Surrogate-model predictions for materials that may not exist:

ML-r²SCAN with HSE06 band edges run on Ca2TiSnSi2O10 in P-1, gallium substitutional on calcium (remark: further charges may be stable) finished: transition level above valence band (+1/0) = 3.65 eV
ML-r2SCAN meta-GGA run on LaP2 in P2_1/c finished: estimated band gap = 0.30 eV
ML-HSE06 hybrid DFT run on Ag2CaZrSi2O7F2 in P21/c finished: estimated band gap = 4.02 eV
ML-r2SCAN meta-GGA run on MnPd2Pt8(11-1) in C2/m finished: work function = 5.05 eV